Surrogate-model predictions (not first-principles results)

compound, space group, method, mh* [m₀]
monoclinic LiBa2AtO6, C2/m, ML-r²SCAN, 2.60
monoclinic Sn3Pt3S8O4, Cm, ML-r²SCAN, 1.48
triclinic C18H18CoN4O6, P-1, ML-r²SCAN+rVV10, 20.4
trigonal BaSiTeO6, P-31c, ML-r²SCAN, 5.3
trigonal Rb3Nb5O14, P31m, ML-r²SCAN, 5.2
monoclinic NiSO4·H2O, C2/c, ML-r²SCAN+U, 4.8
CrHfTiO7, C2, ML-r²SCAN+rVV10, 4.5
rhombohedral Li4HgAs2, R-3m, ML-r²SCAN, 0.64
triclinic ScNb2O6, P-1, ML-r²SCAN+U, 4.2
Sr2MgO2Cl2, I4/mmm, ML-r²SCAN+rVV10, 1.37
triclinic C16H36Fe2N8O8, P-1, ML-r²SCAN+rVV10, 23.3
BiInO2F2, Pbcm, ML-r²SCAN+rVV10, 2.41
orthorhombic Mg2InTaN4, Pmn2_1, ML-r²SCAN, 2.00
orthorhombic LiAg(NO2)2, Fdd2, ML-r²SCAN, 4.0
tetragonal Cs3ZnF5, I4/mcm, ML-r²SCAN, 3.5
trigonal RbGa(SeO4)2, P-3, ML-r²SCAN, 4.4